{"formula": "PbZn7Al16O32", "sg": "P-43m, no. 215", "case": "at T = 300 K", "xc": "ML-DFT-r2SCAN", "phonon thermal conductivity of the isotopically pure crystal [W/(m·K)]": 10.6}
{"formula": "Mg2BeTe3", "sg": "P-4m2", "case": "(114) surface", "xc": "ML-DFT-r2SCAN", "IP [eV]": 5.83}